Crystal, Theory, Remark, Result
junction between Hg0.625Cd0.375S and In0.5Ga0.5P0.75Sb0.25 on a (001) InP substrate, ML-HSE06 + spin-orbit coupling, this method failed a lab check, valence-band edge of Hg0.625Cd0.375S above that of In0.5Ga0.5P0.75Sb0.25 -0.8 eV
junction between Al0.5Ga0.5As0.75P0.25 and Cd0.375Mg0.625Se on a (110) InP substrate, ML-HSE06 + spin-orbit coupling, this method failed a lab check, valence-band edge of Al0.5Ga0.5As0.75P0.25 above that of Cd0.375Mg0.625Se 1.2 eV
junction between AlAs0.875Sb0.125 and InAs0.875Sb0.125 on a (001) AlAs0.875Sb0.125 substrate, ML-HSE06 + spin-orbit coupling, this method failed a lab check, valence-band edge of AlAs0.875Sb0.125 above that of InAs0.875Sb0.125 -0.8 eV
junction between In0.0625Ga0.9375Sb and InAs0.5625Sb0.4375 on a (001) AlSb substrate, ML-HSE06 + spin-orbit coupling, this method failed a lab check, valence-band edge of In0.0625Ga0.9375Sb above that of InAs0.5625Sb0.4375 0.2 eV
junction between In0.9375Ga0.0625As and In0.875Al0.125P on a (001) GaAs substrate, ML-HSE06 + spin-orbit coupling, this method failed a lab check, valence-band edge of In0.9375Ga0.0625As above that of In0.875Al0.125P 0.7 eV
junction between Si0.8125Ge0.1875 and Ge on a (001) Si0.375Ge0.625 substrate, ML-HSE06 + spin-orbit coupling, this method failed a lab check, valence-band edge of Si0.8125Ge0.1875 above that of Ge -0.6 eV
In0.0625Al0.625Ga0.3125As0.9375P0.0625/In0.375Al0.25Ga0.375As on In0.375Al0.625As(001), ML-HSE06 + spin-orbit coupling, this method failed a lab check, valence-band edge of In0.0625Al0.625Ga0.3125As0.9375P0.0625 above that of In0.375Al0.25Ga0.375As -0.1 eV
junction between Zn0.5625Cd0.4375S0.4375Se0.5625 and InAs0.375P0.625 on a (110) InP substrate, ML-HSE06 + spin-orbit coupling, this method failed a lab check, valence-band edge of Zn0.5625Cd0.4375S0.4375Se0.5625 above that of InAs0.375P0.625 -0.8 eV
GaAs/CdS0.75Te0.25 on InP(001), ML-HSE06 + spin-orbit coupling, this method failed a lab check, valence-band edge of GaAs above that of CdS0.75Te0.25 0.7 eV
junction between Zn0.0625Cd0.9375Te and Hg0.5Mg0.5S0.25Te0.75 on a (001) CdSe0.4375Te0.5625 substrate, ML-HSE06 + spin-orbit coupling, this method failed a lab check, valence-band edge of Zn0.0625Cd0.9375Te above that of Hg0.5Mg0.5S0.25Te0.75 0.3 eV
junction between In0.875Al0.125P and In0.75Ga0.25P0.75Sb0.25 on a (001) AlP0.5Sb0.5 substrate, ML-HSE06 + spin-orbit coupling, this method failed a lab check, valence-band edge of In0.875Al0.125P above that of In0.75Ga0.25P0.75Sb0.25 -0.7 eV
junction between In0.75Al0.25As and Al0.5Ga0.5Sb on a (001) InP substrate, ML-HSE06 + spin-orbit coupling, this method failed a lab check, valence-band edge of In0.75Al0.25As above that of Al0.5Ga0.5Sb -0.7 eV
Zn0.6875Cd0.3125Se/Al0.8125Ga0.1875As0.125P0.875 on Zn0.75Cd0.25Se(001), ML-HSE06 + spin-orbit coupling, this method failed a lab check, valence-band edge of Zn0.6875Cd0.3125Se above that of Al0.8125Ga0.1875As0.125P0.875 -0.3 eV
In0.75Ga0.25As/AlP on GaAs(001), ML-HSE06 + spin-orbit coupling, this method failed a lab check, valence-band edge of In0.75Ga0.25As above that of AlP 1.1 eV
junction between InAs and Al0.4375Ga0.5625As on a (001) GaAs substrate, ML-HSE06 + spin-orbit coupling, this method failed a lab check, valence-band edge of InAs above that of Al0.4375Ga0.5625As 0.6 eV
junction between Si and Si0.71875Ge0.1875Sn0.09375 on a (001) Si0.25Ge0.75 substrate, ML-HSE06 + spin-orbit coupling, this method failed a lab check, valence-band edge of Si above that of Si0.71875Ge0.1875Sn0.09375 -0.2 eV
junction between InAs and GaAs0.375P0.625 on a (001) AlSb substrate, ML-HSE06 + spin-orbit coupling, this method failed a lab check, valence-band edge of InAs above that of GaAs0.375P0.625 -0.2 eV
junction between AlAs0.3125Sb0.6875 and In0.5Al0.5As on a (001) InP substrate, ML-HSE06 + spin-orbit coupling, this method failed a lab check, valence-band edge of AlAs0.3125Sb0.6875 above that of In0.5Al0.5As 0.5 eV
In0.1875Al0.8125Sb/Al0.9375Ga0.0625As0.625Sb0.375 on Al0.375Ga0.625As(001), ML-HSE06 + spin-orbit coupling, this method failed a lab check, valence-band edge of In0.1875Al0.8125Sb above that of Al0.9375Ga0.0625As0.625Sb0.375 0.7 eV
Al0.6875Ga0.3125Sb/InAs on InP(110), ML-HSE06 + spin-orbit coupling, this method failed a lab check, valence-band edge of Al0.6875Ga0.3125Sb above that of InAs 0.4 eV
junction between Al0.5Ga0.5As0.8125Sb0.1875 and Si0.875Ge0.125 on a (001) InP substrate, ML-HSE06 + spin-orbit coupling, this method failed a lab check, valence-band edge of Al0.5Ga0.5As0.8125Sb0.1875 above that of Si0.875Ge0.125 -0.1 eV
junction between In0.4375Ga0.5625As0.625P0.375 and GaAs0.8125P0.1875 on a (001) AlAs substrate, ML-HSE06 + spin-orbit coupling, this method failed a lab check, valence-band edge of In0.4375Ga0.5625As0.625P0.375 above that of GaAs0.8125P0.1875 0.0 eV
junction between Zn0.0625Cd0.9375Te and Hg0.3125Mg0.6875Te on a (001) CdTe substrate, ML-HSE06 + spin-orbit coupling, this method failed a lab check, valence-band edge of Zn0.0625Cd0.9375Te above that of Hg0.3125Mg0.6875Te 0.2 eV
junction between Al0.8125Ga0.1875As0.5625P0.4375 and Al0.4375Ga0.5625Sb on a (001) GaSb substrate, ML-HSE06 + spin-orbit coupling, this method failed a lab check, valence-band edge of Al0.8125Ga0.1875As0.5625P0.4375 above that of Al0.4375Ga0.5625Sb -0.6 eV
junction between Si0.6875Ge0.21875Sn0.09375 and Si0.90625Ge0.09375 on a (001) Si0.125Ge0.875 substrate, ML-HSE06 + spin-orbit coupling, this method failed a lab check, valence-band edge of Si0.6875Ge0.21875Sn0.09375 above that of Si0.90625Ge0.09375 0.1 eV
junction between GaSb and In0.875Al0.125As0.0625P0.9375 on a (001) InAs substrate, ML-HSE06 + spin-orbit coupling, this method failed a lab check, valence-band edge of GaSb above that of In0.875Al0.125As0.0625P0.9375 0.8 eV
junction between Si0.03125Ge0.96875 and ZnS0.375Te0.625 on a (001) GaAs substrate, ML-HSE06 + spin-orbit coupling, this method failed a lab check, valence-band edge of Si0.03125Ge0.96875 above that of ZnS0.375Te0.625 0.8 eV
In0.0625Ga0.9375Sb/In0.75Al0.25Sb on GaSb(001), ML-HSE06 + spin-orbit coupling, this method failed a lab check, valence-band edge of In0.0625Ga0.9375Sb above that of In0.75Al0.25Sb -0.1 eV
GaAs/Hg0.3125Zn0.6875S on Ge(110), ML-HSE06 + spin-orbit coupling, this method failed a lab check, valence-band edge of GaAs above that of Hg0.3125Zn0.6875S 1.1 eV
junction between ZnSe and In0.3125Al0.6875As0.875P0.125 on a (110) Ge substrate, ML-HSE06 + spin-orbit coupling, this method failed a lab check, valence-band edge of ZnSe above that of In0.3125Al0.6875As0.875P0.125 -0.8 eV
junction between GaAs0.75P0.25 and In0.1875Al0.8125As0.5P0.5 on a (110) InP substrate, ML-HSE06 + spin-orbit coupling, this method failed a lab check, valence-band edge of GaAs0.75P0.25 above that of In0.1875Al0.8125As0.5P0.5 0.5 eV
In0.875Ga0.125As0.875Sb0.125/AlAs0.0625Sb0.9375 on GaSb(001), ML-HSE06 + spin-orbit coupling, this method failed a lab check, valence-band edge of In0.875Ga0.125As0.875Sb0.125 above that of AlAs0.0625Sb0.9375 0.0 eV